Estimates only: a machine-learned model predicted what each named method would give, and no value below is a calculation or measurement. Some random noise has been added.

Note on a complex of cadmium replacing silicon and a zinc interstitial defect in alpha-quartz SiO2 (#154): binding energy Eb (energy cost of separating the pair) for neutral pair from neutral constituents with ML-HSE06 is about 7.3 eV.
With exchange and correlation described by ML-HSE06, the binding energy for neutral pair from neutral constituents (isolated defects minus complex) for the sulfur–ruthenium complex (S(i)–Ru(Ge)) in quartz-type germanium(IV) oxide is about 2.3 eV.
In the ML-HSE06 description of the nearest-neighbour configuration of the O_Se substitutional defect and an adsorbed Co atom in 1L MoSe2, the neutral-pair binding energy (positive when the pair is more stable than its separate neutral parts) is 0.98 eV.
Using ML-HSE06, we find that the Eb for neutral pair from neutral constituents (energy cost of separating the pair) for interstitial Na next to interstitial Pd in bixbyite In2O3 (Ia-3) is 0.9 eV.
As for interstitial F next to interstitial Ti in Cu2O (Pn-3m), the binding energy Eb (positive if bound) for neutral defects with ML-HSE06 comes out at about 2.0 eV.
In this work, the binding energy (positive if they attract) (between neutral defects) for the B_Y–N_O center in cubic yttrium(III) oxide at the ML-HSE06 level is 1.1 eV.
For In_Hf–V_Hf in HfO₂ (Pca2₁, orthorhombic), we find the ML-HSE06 binding energy (neutral pair from neutral constituents, positive if bound) to be -1.21 eV.
Our ML-HSE06 estimate of the pair binding energy (positive = bound) for neutral pair from neutral constituents for the Vac_Sr–S_O complex in tetragonal strontium titanate (I4/mcm) is 0.5 eV.
Question: For Cl in an interstitial position complexed with a H-for-O substitution in θ-Al2O3 (C2/m, No. 12), what is the binding energy (positive if they attract) (between neutral defects) in ML-HSE06? Answer: about 3.9 eV.
If ML-HSE06 is used for the Co–Cr complex (Coᵢ–Crᵢ) in bromellite (BeO), the resulting E_b for neutral pair from neutral constituents (> 0 is attractive) is about 1.15 eV.
Applied to a missing Si atom adjacent to a Li dopant on a Si site in ZrSiO$_4$ (#141), ML-HSE06 gives the pairing energy for neutral defects (isolated defects minus complex) as 3.24 eV.
ML-HSE06 predicts the E_bind (neutral pair from neutral constituents, isolated defects minus complex) for the (P(Ga)–Sb(As)) defect complex in CuAu-type In₀.₅Ga₀.₅As (ordered alloy) to be 1.0 eV.
As for H_O–Sb_O in sinoite (disilicon dinitride oxide), the binding energy of the complex for neutral pair from neutral constituents (positive means attraction) with ML-HSE06 comes out at about 0.7 eV.
The entry for O on Se's site next to interstitial Na in 2H-WSe2 (P63/mmc) records the ML-HSE06 binding energy (positive if they attract) (between neutral defects) as 1.2 eV.
Here the binding energy Eb for neutral pair from neutral constituents (positive = bound) for a boron interstitial defect adjacent to an oxygen interstitial (B_i–O_i) in tetragonal HfSiO4 (I41/amd) is given by ML-HSE06 as 5.7 eV.
[ML-HSE06] The complex binding energy (> 0 is attractive) for neutral defects for the Pd_B–Hf_i center in cubic boron monoarsenide (F-43m) is 2.1 eV.
